Surrogate-model predictions

A complex of a Ca atom occupying a Hf site and a Fe atom at an interstitial site in polar orthorhombic HfO2 was studied in ML-estimated HSE06 (remark: shallow levels aren't counted), where its ε(+2/+1) above the valence band maximum equals 1.28 eV.
A complex of barium replacing a gallium atom and a hydrogen interstitial in wurtzite GaN in P63mc was studied in ML-predicted HSE06 (remark: shallow levels aren't counted), where its ε(+2/+1) above the valence band maximum equals 0.08 eV.
Within ML-predicted HSE06, magnesium replacing a zirconium atom paired with molybdenum substituting for zirconium in monoclinic ZrO2 (remark: shallow levels aren't counted) is found to have a E(-1/-2) − E_VBM of 3.71 eV.
A complex of N in place of one O atom and an extra, interstitial Fe atom in Hf0.5Zr0.5O2 in hafnia's polar orthorhombic form, with Hf and Zr in alternate (001) planes was studied in ML-predicted HSE06 (remark: shallow levels aren't counted), where its +3/+2 level, VBM-referenced equals 1.44 eV.
Within ML-predicted HSE06, the Mg_C-Sc_Si pair in 4H-SiC (remark: shallow levels aren't counted) is found to have a transition level above valence band (+1/0) of 1.08 eV.
A complex of N substituting for Ge and Pt substituting for Ge at nearest-neighbour separation in diamond-cubic Ge was studied in surrogate HSE06 (remark: shallow levels aren't counted), where its thermodynamic charge transition level (+1/0) from the valence band equals 0.16 eV.
Within ML-estimated HSE06, I on O's site next to Mn on Al's site in α-Al2O3 in R-3c (remark: shallow levels aren't counted) is found to have a +1/0 level, VBM-referenced of 3.35 eV.
Within ML-predicted HSE06, the Li_Si substitutional defect directly beside an extra Cl atom between lattice sites in zircon-type ZrSiO4 (remark: shallow levels aren't counted) is found to have a 0/-1 level, VBM-referenced of 1.98 eV.
A magnesium atom occupying an indium site paired with interstitial nitrogen in zinc-blende InP was studied in estimated HSE06 (remark: shallow levels aren't counted), where its 0/-1 level, VBM-referenced equals 1.01 eV.
A Co atom occupying a Si site beside Au in place of one Si atom in diamond cubic Si in Fd-3m was studied in estimated HSE06 (remark: shallow levels aren't counted), where its ε(0/-1) referenced to the valence band edge equals 0.71 eV.
Within surrogate HSE06, the 1NN complex of the Sr_Si substitutional defect with F on the O sublattice in low quartz (SiO2) (remark: shallow levels aren't counted) is found to have a +1/0 thermodynamic level (from VBM) of 1.46 eV.
Ba on Al's site next to a vacancy of Al in wurtzite AlN was studied in ML-HSE06 (remark: shallow levels aren't counted), where its transition level above valence band (-3/-4) equals 3.63 eV.
Within ML-estimated HSE06 hybrid DFT, a substitutional hafnium dopant neighboring vanadium in an interstitial position in diamond (C) (remark: shallow levels aren't counted) is found to have a transition level above valence band (+1/0) of 3.44 eV.
Within ML-estimated HSE06, a nearest-neighbor pair of Na in place of one La atom and substitutional Hf on the Al sublattice in rhombohedral LaAlO3 (remark: shallow levels aren't counted) is found to have a transition level above valence band (0/-1) of 0.37 eV.
Within ML-HSE06, one Si atom in place of a host In atom immediately neighbouring P substituting for O in bixbyite In2O3 (remark: shallow levels aren't counted) is found to have a +2/0 level relative to the VBM of 2.04 eV.
Within ML-HSE06, the B vacancy with a single Y atom replacing B as its nearest neighbour in cubic BAs in F-43m (remark: shallow levels aren't counted) is found to have a 0/-1 charge-state transition energy above the VBM of 0.66 eV.
Within surrogate HSE06, carbon on the nitrogen site paired with a C_Si substitution in β-Si3N4 (remark: shallow levels aren't counted) is found to have a +3/+2 level relative to the VBM of 0.05 eV.
Within surrogate HSE06, C at an O site paired with Sr in place of one Cu atom in cuprite (Cu2O) (remark: shallow levels aren't counted) is found to have a 0/-1 charge-state transition energy above the VBM of 1.18 eV.
A nearest-neighbor pair of a Fe interstitial and As at a P site in zinc-blende GaP was studied in ML-estimated HSE06 (remark: shallow levels aren't counted), where its +1/0 ionization level above the VBM equals 1.13 eV.
A complex of O in place of one Te atom and a V_Te vacancy in ZnTe in F-43m was studied in surrogate HSE06 (remark: shallow levels aren't counted), where its transition level above valence band (+2/0) equals 1 eV.
A single As atom replacing O as a nearest neighbour of interstitial N in wurtzite ZnO was studied in ML-predicted HSE06 (remark: shallow levels aren't counted), where its +3/+2 ionization level above the VBM equals 0.41 eV.
As on O's site next to interstitial N in β-Ga2O3 was studied in ML-predicted HSE06 (remark: shallow levels aren't counted), where its thermodynamic +2/0 level above the valence band equals 2.4 eV.
The F_Si-Sb_Ge pair in zinc-blende SiGe (an ordered alloy) was studied in ML-predicted HSE06 (remark: shallow levels aren't counted), where its 0/-1 ionization level above the VBM equals 1.03 eV.
A complex of substitutional Hf on the Mg sublattice and a C interstitial in rock-salt MgO was studied in ML-predicted HSE06 (remark: shallow levels aren't counted), where its transition level for 0/-1 relative to the VBM equals 5.86 eV.
Substitutional Sr on the Hf site directly beside N occupying one O site in zircon-type HfSiO4 was studied in estimated HSE06 (remark: shallow levels aren't counted), where its transition level above valence band (+4/+3) equals 0.42 eV.
A single C atom replacing As as a nearest neighbour of Fe occupying one Al site in zinc-blende AlAs was studied in ML-HSE06 (remark: shallow levels aren't counted), where its transition level above valence band (-1/-2) equals 1.55 eV.
The Co_i defect in the first coordination shell of an extra C atom between lattice sites in zinc-blende GaAs in F-43m was studied in ML-estimated HSE06 (remark: shallow levels aren't counted), where its transition level above valence band (0/-1) equals 1.3 eV.
Within surrogate HSE06, substitutional Ga on the S sublattice paired with Zn replacing a Mo atom in molybdenite (MoS2) in P63/mmc (remark: shallow levels aren't counted) is found to have a ε(0/-1) referenced to the valence band edge of 0.43 eV.
Al at an Y site next to a Mn atom occupying an Y site in bixbyite Y2O3 was studied in surrogate HSE06 (remark: shallow levels aren't counted), where its +1/0 ionization level above the VBM equals 1.8 eV.
Mg substituting for Ge with Sc substituting for Ge as its nearest neighbour in rutile GeO2 was studied in ML-HSE06 (remark: shallow levels aren't counted), where its position of the +1/0 level above the VBM equals 0.2 eV.
Oxygen on the gallium site next to an O_Zn substitution in InGaZnO4 in P2/m (an ordered alloy) was studied in ML-predicted HSE06 (remark: shallow levels aren't counted), where its ε(+2/+1) above the valence band maximum equals 1.15 eV.